Rough figures, taken from calculations and perturbed at random

At the approximate HSE06 level, the nearest-neighbour configuration of the Cu interstitial and S substituting for O in monoclinic HfO2 (remark: a level of S_O–Cu_i may be missing) shows a binding energy of the pair in charge state +1 of 0.5 eV.